These calculated values have been blurred a little, so none is exact

Compound  Symmetry  System  Theory  Remark  Result
HfZrO4  Pc  substitutional C on the O site as a nearest neighbour of the H_i defect, an ordered alloy  approximate HSE06  -  energy of the +3/+1 transition above the valence band top 2.18 eV
α-Al2O3  -  one Cu atom in an interstitial position as a nearest neighbour of the La-on-Al substitution  approximate HSE06  La_Al–Cu_i(+2) is lower with its parts further apart  energy of the +3/+2 transition above the valence band top 0.88 eV
wurtzite GaN  -  Mn substituting for Ga paired with F occupying one N site at nearest-neighbour distance  approximate HSE06  -  thermodynamic +1/-1 level above the valence band 2.72 eV
diamond cubic Si  -  As_Si-Se_Si complex  approximate HSE06  at or just beyond a band edge in HSE06  ε(+2/+1) referenced to the valence band edge -0.51 eV
4H-SiC  P63mc  nearest-neighbour pair of a single Be atom replacing Si and substitutional B on the C site  approximate HSE06  B_C–Be_Si(+2) can rearrange into a lower defect; B_C–Be_Si(+2) has rearranged away from the named sites; B_C–Be_Si can rearrange into a lower defect  transition level above valence band (+2/-1) 0.31 eV